A machine-learned model estimated all of the following values to approximate the stated functional; they are not calculations or measurements. Some random noise has been added.

For the Ta<sub>2</sub>C (relaxed from COD 8101059)/Si(100) heterointerface hosting an extra W atom between lattice sites (remark: an idealized interface), the segregation energy (negative when the best interface site is more stable than a site inside the semiconductor) at the ML-predicted r2SCAN meta-GGA level of theory is about -3.1 eV.
Within ML-predicted r2SCAN meta-GGA, the dopant segregation energy for the Sb-on-Ge substitution at the interface of FeGe on Ge(110) (remark: an idealized interface) comes to -1.18 eV.
The ML-predicted r2SCAN meta-GGA value of the bulk-to-interface transfer energy (dopant energy at the best interface site minus that in the semiconductor) for As substituting for Si at the interface of NbC on Si(100) (remark: an idealized interface) is -1.2 eV.
The ML-predicted r2SCAN meta-GGA dopant segregation energy for one S atom in an interstitial position at the junction of MoN and Si(110) (remark: an idealized interface) is -2.0 eV.
Next is the Ta_i defect at the junction of Ga and SiGe(100) (remark: an idealized interface), where ML-predicted r2SCAN meta-GGA puts the best-site segregation energy (interface minus semiconductor interior) at about -1.8 eV.
According to ML-predicted r2SCAN meta-GGA, the segregation energy for B on a host lattice site at the interface between Li and Si(111) (remark: an idealized interface) equals -0.4 eV.
ML-predicted r2SCAN meta-GGA segregation energy per dopant atom for the Zr interstitial located at the Ge(110)/NbN boundary (remark: an idealized interface): -4.2 eV.
Q: What is the ML-predicted r2SCAN meta-GGA dopant segregation energy for interstitial Ta at the interface that Si(100) forms with Ga<sub>0.7</sub>La<sub>0.3</sub>O<sub>1.5</sub> (remark: an idealized interface; a learned potential made the glass)? A: -0.1 eV.
What does ML-predicted r2SCAN meta-GGA give for the energy of segregation (dopant at the optimal interface site minus dopant in the semiconductor) of an interface between ScPt<sub>3</sub> and Si(111) containing the Mn interstitial (remark: an idealized interface)? about -1.69 eV.
Evaluating the segregation energy (energy change on moving the dopant from inside the semiconductor to its most stable interface site) for a single Fe interstitial at the Si(100) face beneath a layer of B<sub>0.9</sub>Hf<sub>0.1</sub>O<sub>1.55</sub> (remark: an idealized interface; a learned potential made the glass) with ML-predicted r2SCAN meta-GGA gives about 0.3 eV.
We consider an extra Sc atom between lattice sites at the junction of Yb and SiGe(100) (remark: an idealized interface), for which the ML-predicted r2SCAN meta-GGA interface segregation energy (lowest-energy interface site minus semiconductor bulk site) is about -1.2 eV.
